Learned estimates of DFT results.

Formula	Symmetry	System	Functional	Remark	Result
HfTi2Ru	#123	-	ML-DFT (r2SCAN)	-	formation enthalpy -0.38 eV per atom
LiTe3O11F	#115	-	ML-DFT (r2SCAN)	-	electron band mass 0.81 m0
junction between Si1−xGex (x = 0.15625) and AlAs1−xPx (x = 0.4375) grown on Ge0.9Sn0.1(110)	-	-	ML-HSE06 + spin-orbit coupling	this method failed a lab check	valence band offset (first layer relative to the second layer) 0.71 eV
RbYMgTe3	#63	-	ML-GW (G₀W₀@r²SCAN)	-	estimated band gap 3.16 eV
amorphous P68Ti20Si12 oxynitride with 23% N	-	-	ML-r²SCAN+rVV10	a learned potential made the glass	density ρ 2.85 g/cm³
BaZrO3(110) [Pm-3m] on PbTiO3(100) [Pm-3m]	-	-	ML-r²SCAN+rVV10 with HSE06 band edges	-	valence band offset (film relative to the substrate) -0.89 eV
a-Al0.56Mg0.24Si0.2O1.48	-	-	an ML model of a learned potential	-	density ρ 2.75 g/cm³
NaPb2MoF8	#10	-	ML-r²SCAN+U	-	electron band mass 0.79 m0
TiTeS	P3m1	-	ML-r²SCAN+rVV10, from the Fermi surface	-	⟨ħω_p⟩ 1.76 eV
Zn0.8Hf0.2O1.2/InGaAs2 gate stack	-	-	ML-r²SCAN with hybrid band edges	a learned potential made the glass; this method failed a lab check	conduction band offset (CBO, the insulator relative to the semiconductor) 0.93 eV
Na6LiBa2	P-3m1	(10-11) surface	ML-DFT (r2SCAN)	-	specific surface energy 0.27 J/m²
amorphous Hf–As–Sb–Te (12 at.% Hf, 17 at.% As, 41 at.% Sb and 30 at.% Te)	-	-	ML-DFT (r2SCAN)	a learned potential made the glass	static dielectric constant 35.4
BaCa2(PO4)2	#166	-	ML-DFT (r2SCAN)	-	hole effective mass m_p* 3.4 m0
KCuHfSeS2	Cmcm	temperature: 300	ML-DFT (r2SCAN)	-	average LTC at room temperature excluding isotope scattering, from r2SCAN Boltzmann transport calculations 2.33 W/m·K
ZnNi2O3	C2	(301) surface, from the bulk band edges	ML-DFT (r2SCAN)	-	ionization potential 5.02 eV
SrWSiN4	#173	-	ML-r²SCAN, quasi-harmonic to first order	-	r2SCAN-calculated average linear thermal expansivity at room temperature 5.2 ×10⁻⁶ K⁻¹